# Predictions of a model fitted to DFT for materials that may not exist (not first-principles results)

With ML-r²SCAN+rVV10 with HSE06 band edges, we obtain for the orthorhombic OsP$_2$(010)/HfO$_2$(011) [Pbca] heterointerface a valence-band edge of the film above that of the substrate of 2.74 eV. Calculations on the tetragonal Ga$_6$VZr (101) surface (P4/mmm, No. 123) with ML-r2SCAN yield an electron work function of 4.35 eV. Calculations on a N dopant on an O site (N$_{O}$) in tetragonal LiKO (P4/nmm, No. 129) with ML-r²SCAN with HSE06 band edges (remark: further charges may be stable) yield an ε(0/-) − E$_v$ of 3.06 eV. Calculations on interstitial Te in HgBeTe2 (I-42d) (in the growth that favours it most) with ML-r²SCAN with HSE06 band edges (remark: further charges may be stable) yield a defect formation enthalpy with the Fermi energy at midgap of 2.60 eV.